Surrogate-model predictions

{"compound": "hexagonal La2O3", "space_group": "P-3m1", "system": "Nb on La's site next to P on La's site", "method": "ML-estimated HSE06", "remark": "shallow levels aren't counted", "transition level above valence band (0/-2) [eV]": 4.25}
{"compound": "α-Al2O3", "system": "extra, interstitial N atom beside substitutional Ga on the O sublattice", "method": "ML-estimated HSE06", "remark": "shallow levels aren't counted", "position of the -1/-2 level above the VBM [eV]": 5.13}
{"compound": "monoclinic HfO2", "system": "In_Hf substitution next to a Mn interstitial", "method": "ML-predicted HSE06", "remark": "shallow levels aren't counted", "ε(+4/+3) − E_V [eV]": 0.9}
{"compound": "wurtzite AlN", "system": "single H interstitial as a nearest neighbour of C occupying one Al site", "method": "ML-HSE06", "remark": "shallow levels aren't counted", "transition level for 0/-2 relative to the VBM [eV]": 4.67}
{"compound": "rutile SnO2", "system": "Ca_Sn-Mg_Sn pair", "method": "ML-HSE06", "remark": "shallow levels aren't counted", "-1/-2 ionization level above the VBM [eV]": 1.65}
{"compound": "α-quartz SiO2", "system": "Be on Si's site next to a vacancy of Si", "method": "ML-predicted HSE06", "remark": "shallow levels aren't counted", "-1/-2 level relative to the VBM [eV]": 3.6}
{"compound": "HfZrO4", "space_group": "Pc", "system": "nearest-neighbor pair of scandium replacing a hafnium atom and gallium on the zirconium site, an ordered alloy", "method": "estimated HSE06", "remark": "shallow levels aren't counted", "position of the 0/-2 level above the VBM [eV]": 1.23}
{"compound": "4H-SiC", "system": "single S atom replacing Si adjacent to Cl occupying one C site", "method": "surrogate HSE06", "remark": "shallow levels aren't counted", "transition level above valence band (+3/+2) [eV]": 1.64}